Formula  Method  Remark  Density [g/cm³]
amorphous Al36Hf31P17La16 oxide  ML-r2SCAN+rVV10  a learned potential made the glass  5.61
amorphous Cu₀.₉₃Ge₀.₀₇ alloy  ML-r2SCAN+rVV10  a learned potential made the glass  8.53